Surrogate-model predictions

Compound & Space group & System & Theory & Remark & Result \\
\hline
4H-SiC & P63mc & In on the Si sublattice and Be on the C sublattice side by side & surrogate HSE06 & - & binding energy (positive if they attract) (between neutral defects) 1.66 eV \\
zinc-blende GaAs & - & complex of La on the Ga site and an O_As substitution & ML-HSE06 & shallow levels aren't counted & +1/-1 level, VBM-referenced 0.89 eV \\
C & Fd-3m & B on C's site next to Zn on C's site & ML-estimated HSE06 & - & fixed-charge binding energy (q = +1) 2.53 eV \\
α-Al2O3 & R-3c & C on O's site next to interstitial Li & ML-HSE06 & shallow levels aren't counted & transition level above valence band (0/-1) 4.58 eV \\
baddeleyite-type HfO2 & - & Ca on Hf's site next to Ca on Hf's site & ML-estimated HSE06 & - & binding energy (Fermi level at mid-gap) -0.78 eV \\
diamond cubic Si & Fd-3m & C on Si's site next to interstitial Be & ML-estimated HSE06 & - & binding energy (positive if they attract) (C_Si(0) + Be_i(0) → C_Si–Be_i(0)) 0.54 eV \\
wurtzite GaN & - & extra Li atom between lattice sites with the I-on-N substitution as its nearest neighbour & ML-estimated HSE06 & - & neutral binding energy 0.33 eV \\
sinoite (Si2N2O) & - & Ca at a site normally held by Si as a nearest neighbour of one Nb atom in place of a host Si atom & estimated HSE06 & - & binding energy (positive if they attract) (Ca_Si(-2) + Nb_Si(+1) → Ca_Si–Nb_Si(-1)) 1.78 eV \\
zinc-blende SiGe & - & substitutional vanadium impurity at the Si site paired with interstitial Co, chemically ordered alloy & surrogate HSE06 & shallow levels aren't counted & transition level above valence band (+1/0) 0.23 eV \\
α-quartz SiO2 & - & substitutional N on the O site adjacent to interstitial Cu & estimated HSE06 & shallow levels aren't counted & ε(+2/+1) referenced to the valence band edge 0.73 eV \\
zircon-type HfSiO4 & - & Y_Hf-Zn_Hf pair & ML-predicted HSE06 & shallow levels aren't counted & transition level above valence band (0/-1) 0.7 eV \\
B4 ZnO & - & single Hf atom replacing Zn adjacent to substitutional C on the O site & estimated HSE06 & - & stabilization energy of the pair in C_O(-1) + Hf_Zn(+2) → C_O–Hf_Zn(+1) 1.43 eV \\